Estimated by a model fitted to DFT

Formula, Theory, Remark, W_sep [J/m^2]
V(110) on NbB(111) (CrB structure), surrogate r2SCAN+rVV10, "this method has passed no lab check, and failed one on pairs that react", 5.34
R-3m Pt2Te3(0001) on I4/mmm TiGa3(112), surrogate r2SCAN+rVV10, -, 0.9